Crystal  Space group  Case  Theory  Adsorption energy of NH3 calculated with the r²SCAN functional [eV]
CaHf2Zn18Au6  P6322  (10-11) surface  ML-r2SCAN  -1.15